Surrogate-model predictions

## TaSi2(0001) (P6422) grown on Ga2O3(0001) (R-3c)
ML-estimated r2SCAN+rVV10 results
remark: this method failed a lab check: work of separation
interface separation energy: 1.79 J m-2

## Ni3Sn4(001) (C2/m) grown on Pt2Si(101) (I4/mmm)
ML-estimated r2SCAN+rVV10 results
interface separation energy: 2.3 J m-2

## Pt3Sn(111) on Si-ended La2SiO5(010) (X1 oxyorthosilicate structure)
ML-estimated r2SCAN+rVV10 results
remark: this method failed a lab check: a work of adhesion's change between two substrates
work of interfacial separation per unit area: 0.9 J m-2

## Te2O5(10-1) (P21) grown on InSe(0001) (P-6m2)
ML-estimated r2SCAN+rVV10 results
interface separation energy: 0.21 J m-2

## film of Cu(111) on ReB2(11−20)
ML-estimated r2SCAN+rVV10 results
remark: this method has passed no lab check, and failed one on pairs that react
work of interfacial separation per unit area: 3.88 J m-2

## V2AlC(0001) (P63/mmc) grown on ZnAl2O4(111) (Fd-3m)
ML-estimated r2SCAN+rVV10 results
remark: this method failed a lab check: work of separation
interface separation energy: 3.41 J m-2

## YH2(111) (Fm-3m) grown on GaN(111)B (F-43m)
ML-estimated r2SCAN+rVV10 results
remark: this method failed a lab check: work of separation
interface separation energy: 2.88 J m-2

## K(110) (Im-3m) grown on Y3TaO7(100) (C2221)
ML-estimated r2SCAN+rVV10 results
remark: this method failed a lab check: work of separation
interface separation energy: 0.99 J m-2

## P-3m1 Sb2Te(0001) on R-3m PtCoO2(0001)
ML-estimated r2SCAN+rVV10 results
interface separation energy: 3.06 J m-2

## PtAl(100) (P213) grown on Si(100) (Fd-3m)
ML-estimated r2SCAN+rVV10 results
remark: this method failed a lab check: work of separation
interface separation energy: 2.18 J m-2

## Pt(111) (Fm-3m) grown on MgTe2(100) (Pa-3)
ML-estimated r2SCAN+rVV10 results
remark: this method failed a lab check: work of separation
interface separation energy: 1.89 J m-2

## P63/mmc C(0001) on Cmcm SrSn(111)
ML-estimated r2SCAN+rVV10 results
interface separation energy: 0.32 J m-2